Surrogate-model predictions

monoclinic hafnium dioxide, Ti substitutional on Hf complexed with a Nb substitutional on Hf (TiHf–NbHf)
functional: surrogate HSE06
binding energy E_b (Nb_Hf• + Ti_Hf× → (Nb_Hf–Ti_Hf)•, > 0 is attractive): 0.08 eV

cuprite (dicopper oxide), Ni in an interstitial position complexed with a Br substitutional on O (Niᵢ–Br_O)
functional: estimated HSE06
remark: shallow levels aren't counted
transition level ε(+1/0) measured down from the CBM: 0.98 eV

beta-Si3N4 (P63/m), C on N's site next to Ga on N's site
functional: ML-estimated HSE06
remark: shallow levels aren't counted
transition level ε(+2/+1) measured from the VBM: 0.88 eV

hexagonal boron nitride, Cl in an interstitial position complexed with a F substitutional on N (Clᵢ–F_N)
functional: ML-HSE06
binding energy E_b (E_F at midgap, > 0 is attractive): 3.63 eV

4H-carborundum, interstitial Hf (Hfᵢ) diffusion, q=+2
functional: ML-predicted r2SCAN
migration barrier: 2.1 eV

wurtzite beryllium monoxide, Si substitutional on Be complexed with a Li substitutional on Be (SiBe–LiBe)
functional: ML-predicted HSE06
binding energy E_b (neutral defects, > 0 is attractive): 5.69 eV

2H-tungsten(IV) sulfide, Sr substitutional on W complexed with a Li substitutional on W (SrW–LiW)
functional: ML-predicted HSE06
binding energy E_b (Li_W′ + Sr_W× → (Li_W–Sr_W)′, > 0 is attractive): 2.25 eV

wurtzite aluminium nitride, Sr substitutional on Al complexed with a Cd substitutional on Al (SrAl–CdAl)
functional: estimated HSE06
remark: shallow levels aren't counted
transition level ε(−1/−2) measured from the VBM: 1.97 eV

diamond cubic Si (Fd-3m), interstitial N next to interstitial Ni
functional: ML-predicted HSE06
binding energy E_b (Nᵢ× + Niᵢ× → (Nᵢ–Niᵢ)×, > 0 is attractive): 0.76 eV

Si2N2O (Cmc21), Ta migration by the interstitial mechanism, orthorhombic, charge +3
functional: estimated HSE06
migration barrier: 1.29 eV

zinc-blende gallium monoarsenide (F-43m), Ti substitutional on Ga complexed with an In substitutional on Ga (TiGa–InGa)
functional: estimated HSE06
remark: shallow levels aren't counted
transition level ε(+1/0) measured from the VBM: 0.68 eV

ordered Hf₀.₅Zr₀.₅O₂ (Pc), Lu substitutional on Zr complexed with a Ga substitutional on Hf (LuZr–GaHf), ordered alloy
functional: estimated HSE06
binding energy E_b (Ga_Hf• + Lu_Zr× → (Ga_Hf–Lu_Zr)•, > 0 is attractive): 0.96 eV

α-aluminium oxide, F in an interstitial position complexed with a La substitutional on Al (Fᵢ–La_Al)
functional: estimated HSE06
remark: shallow levels aren't counted
transition level ε(+1/0) measured from the VBM: 1.14 eV

hexagonal lanthanum(III) oxide, Zr substitutional on La complexed with an In substitutional on La (ZrLa–InLa)
functional: ML-estimated HSE06
binding energy E_b (E_F at the CBM, > 0 is attractive): 0.2 eV

HfSiO4 (I41/amd), Ti migration by the interstitial mechanism, zircon-type, charge +3
functional: ML-predicted r2SCAN
migration barrier: 0.64 eV

monoclinic zirconium oxide, Nb substitutional on Zr complexed with a Cd substitutional on Zr (NbZr–CdZr)
functional: ML-estimated HSE06
remark: shallow levels aren't counted
transition level ε(−2/−3) measured from the VBM: 4.83 eV

wurtzite ZnO (P63mc), Ba on Zn's site next to a vacancy of Zn
functional: surrogate HSE06
binding energy E_b (E_F at the VBM, > 0 is attractive): 1.51 eV

zirconium(IV) silicate (ZrSiO₄) (I4₁/amd), Ni in an interstitial position complexed with an O vacancy (Niᵢ–V_O)
functional: estimated HSE06
binding energy E_b (V_O′ + Niᵢ× → (V_O–Niᵢ)′, > 0 is attractive): 1.36 eV

beta-Ga2O3 (C2/m), Ag on Ga's site next to a vacancy of Ga
functional: estimated HSE06
remark: shallow levels aren't counted
transition level ε(0/−1) measured from the VBM: 1.67 eV

indium gallium zinc oxide (InGaZnO₄) (P2/m), In vacancy complexed with an Al substitutional on In (VIn–AlIn), ordered alloy
functional: ML-estimated HSE06
binding energy E_b (Al_In× + V_In′′ → (Al_In–V_In)′′, > 0 is attractive): 0.35 eV

zinc-blende gallium(III) antimonide (F-43m), Re substitutional on Ga complexed with a Hf substitutional on Ga (ReGa–HfGa)
functional: ML-HSE06
remark: shallow levels aren't counted
transition level ε(+1/0) measured from the VBM: 0.52 eV

wurtzite gallium mononitride (P6₃mc), N interstitial complexed with a Hf substitutional on Ga (Nᵢ–Hf_Ga)
functional: estimated HSE06
remark: shallow levels aren't counted
transition level ε(+2/+1) measured down from the CBM: 2.27 eV

MoS2 (P63/mmc), P migration by the interstitial mechanism, bulk 2H, charge +1
functional: estimated r2SCAN
migration barrier: 0.82 eV

C (Fd-3m), P on C's site next to interstitial F
functional: estimated HSE06
binding energy E_b (neutral defects, > 0 is attractive): 5.78 eV

low quartz (silicon(IV) oxide), Cu in an interstitial position complexed with an As substitutional on Si (Cuᵢ–As_Si)
functional: estimated HSE06
remark: shallow levels aren't counted
transition level ε(0/−2) measured from the VBM: 6.82 eV

zinc-blende InP (F-43m), As on In's site next to Ni on In's site
functional: surrogate HSE06
remark: shallow levels aren't counted
transition level ε(0/−1) measured from the VBM: 1.13 eV

cubic yttrium(III) oxide, F in an interstitial position complexed with a Mo substitutional on Y (Fᵢ–Mo_Y)
functional: surrogate HSE06
remark: shallow levels aren't counted
transition level ε(+2/+1) measured from the VBM: 2.1 eV

diamond-cubic Ge (Fd-3m), In on Ge's site next to interstitial C
functional: surrogate HSE06
binding energy E_b (In_Ge′ + Cᵢ• → (In_Ge–Cᵢ)×, > 0 is attractive): 0.76 eV

MgO (Fm-3m), Hf on Mg's site next to a vacancy of O
functional: surrogate HSE06
remark: shallow levels aren't counted
transition level ε(+2/+1) measured from the VBM: 4.83 eV

anatase TiO2 (I41/amd), C on O's site next to a vacancy of Ti
functional: ML-predicted HSE06
binding energy E_b (C_O•••••• + V_Ti′′ → (C_O–V_Ti)••••, > 0 is attractive): 4.48 eV

Y3Al5O12 (Ia-3d), Pd migration by the interstitial mechanism, garnet, charge +3
functional: estimated r2SCAN
migration barrier: 1.07 eV

ZnS (F-43m), Si migration by the interstitial mechanism, zinc-blende, charge +2
functional: surrogate r2SCAN
migration barrier: 0.88 eV